According to ML-r2SCAN with HSE06 band edges, Va_Ga in SnGa2Re [P42/mnm] (remark: further charges may be stable) has a transition level above valence band (0/-1) of 0.35 eV.
At the ML-r2SCAN with HSE06 band edges level, N_O in TaRhSr4O8 [Cmmm] (remark: further charges may be stable) shows a transition level above valence band (0/-1) of 1.11 eV.